Machine-learning estimates, not calculations

crystal	method	W_sep [J/m^2]
Cmcm ScSi(010) on Pnma TiB(101)	ML-estimated r2SCAN+rVV10	2.93
Pm-3m PrCd(110) on P6422 TaSi2(10-10)	ML-estimated r2SCAN+rVV10	2.69